Surrogate-model predictions

ML-predicted r²SCAN+rVV10 run on Pnma NiGe(001) on P63/mmc Co(10-10) finished: separation work = 3.11 J/m²
ML-predicted r²SCAN+rVV10 run on Fd-3m Ca2Ta2O7(110) on C2221 Y3TaO7(100) finished: separation work = 2.71 J/m²
ML-predicted r²SCAN+rVV10 run on monoclinic La2Si2O7 (011)/cubic CdF2 (110) interface finished: separation work = 1.32 J/m²
ML-predicted r²SCAN+rVV10 run on hexagonal MoC (10-11)/hexagonal MoN (11-20) interface finished: separation work = 4.14 J/m²